- Tl-doped Pt at 900 K: ML-r²SCAN free energy of segregation to grain boundaries -0.41 eV
- Hg-doped W at 650 K: ML-r²SCAN free energy of segregation to grain boundaries -1.76 eV
- Re-doped W at 600 K: ML-r²SCAN free energy of segregation to grain boundaries -0.57 eV
- Cr in Ag at 650 K: ML-r²SCAN free energy of segregation to grain boundaries -0.03 eV
- N-doped Ru at 600 K: ML-r²SCAN free energy of segregation to grain boundaries -1.14 eV
- Ir in Pt at 650 K: ML-r²SCAN free energy of segregation to grain boundaries 0.05 eV
- Rh in an hcp Co matrix (T = 400 K): ML-r²SCAN free energy of segregation to grain boundaries -0.20 eV
- Nb-doped Ni at 800 K: ML-r²SCAN free energy of segregation to grain boundaries -0.60 eV
- Ta-doped Pd at 650 K: ML-r²SCAN free energy of segregation to grain boundaries -0.04 eV
- I-doped Rh at 800 K: ML-r²SCAN free energy of segregation to grain boundaries -1.29 eV
- N-doped Cu at 800 K: ML-r²SCAN free energy of segregation to grain boundaries -0.57 eV
- Ir in Al at 900 K: ML-r²SCAN free energy of segregation to grain boundaries -0.62 eV
- Te-doped Ir at 550 K: ML-r²SCAN free energy of segregation to grain boundaries -1.34 eV
- F-doped Al at 850 K: ML-r²SCAN free energy of segregation to grain boundaries -0.72 eV
- Br in Ti at 550 K: ML-r²SCAN free energy of segregation to grain boundaries -0.55 eV
- Bi-doped Ag at 650 K: ML-r²SCAN free energy of segregation to grain boundaries -0.32 eV
- Tc in Cu at 700 K: ML-r²SCAN free energy of segregation to grain boundaries -0.30 eV
- Mg-doped Cu at 550 K: ML-r²SCAN free energy of segregation to grain boundaries -0.47 eV
- Se-doped Ag at 400 K: ML-r²SCAN free energy of segregation to grain boundaries -0.36 eV
- S-doped Al at 750 K: ML-r²SCAN free energy of segregation to grain boundaries -1.03 eV
- Te in Cu at 650 K: ML-r²SCAN free energy of segregation to grain boundaries -0.94 eV
- H-doped Cu at 500 K: ML-r²SCAN free energy of segregation to grain boundaries -0.22 eV
- S-doped Pt at 750 K: ML-r²SCAN free energy of segregation to grain boundaries -1.17 eV
- K-doped Ru at 550 K: ML-r²SCAN free energy of segregation to grain boundaries -1.74 eV
- Sn-doped Ag at 750 K: ML-r²SCAN free energy of segregation to grain boundaries -0.13 eV
- B-doped W at 550 K: ML-r²SCAN free energy of segregation to grain boundaries -3.41 eV
- I-doped Al at 850 K: ML-r²SCAN free energy of segregation to grain boundaries -1.76 eV
- Ga in Co at 700 K: ML-r²SCAN free energy of segregation to grain boundaries -0.20 eV
- Te in Al at 550 K: ML-r²SCAN free energy of segregation to grain boundaries -1.09 eV
- Sr-doped Ir at 550 K: ML-r²SCAN free energy of segregation to grain boundaries -2.29 eV
- Ti-doped Rh at 550 K: ML-r²SCAN free energy of segregation to grain boundaries -0.16 eV
- Sr-doped Co at 800 K: ML-r²SCAN free energy of segregation to grain boundaries -1.98 eV